| formula | symmetry | functional | effective mass of electrons [m₀] |
|---|---|---|---|
| Ba2SrWO6 | P21/c | ML-r2SCAN | 0.92 |
| B14 H20 Mn1 N2 O14 | P-1 | ML-r2SCAN+U+rVV10 | 3.8 |
| C11H14O3 | Pnnm | ML-r2SCAN+U | 6.3 |
| Ba8 Ge4 S3 Te5 Th1 | P1 | ML-r2SCAN | 0.74 |
| Al5 B2 Be5 Ga3 O20 | P-1 | ML-r2SCAN | 0.48 |
| CdB12H12 | Cc | ML-r2SCAN+rVV10 | 1.88 |
| Al1 Fe1 La3 Se7 | P63 | ML-r2SCAN | 7.6 |
| Fr2 Na4 Pd6 Pt3 Se12 | Fmmm | ML-r2SCAN+rVV10 | 0.75 |